ML-r²SCAN predicts that non-crystalline Ni0.45Si0.15B0.4 (remark: a learned potential made the glass) has a formation energy per atom of -0.1 eV/atom.
ML-r2SCAN+rVV10 predicts that non-crystalline Hf0.45Al0.3Mg0.25O1.6 (remark: a learned potential made the glass) has a formation energy per atom of -3.4 eV/atom.
ML-r2SCAN+rVV10 predicts that non-crystalline Zr0.44Hf0.36Na0.2O1.7 (remark: a learned potential made the glass) has a formation energy per atom of -3.5 eV/atom.
ML-r2SCAN+rVV10 predicts that amorphous Si82Bi18 oxynitride with 66% N (remark: a learned potential made the glass) has a formation energy per atom of -1.5 eV/atom.